Machine-learning estimates, not calculations

## ThSe(100) on wurtzite CuI(10-10)
ML-estimated r²SCAN+rVV10 results
remark: this method failed a lab check: work of separation
W_sep: 0.5 J/m2

## AgScSe2(10-10) on GeSe(100)
ML-estimated r²SCAN+rVV10 results
W_sep: 0.3 J/m2

## Hf3Ge2(111) on Zn(0001)
ML-estimated r²SCAN+rVV10 results
W_sep: 2.7 J/m2

## ZrC(100) on Ca4Sb2O(001)
ML-estimated r²SCAN+rVV10 results
remark: this method failed a lab check: work of separation
W_sep: 0.8 J/m2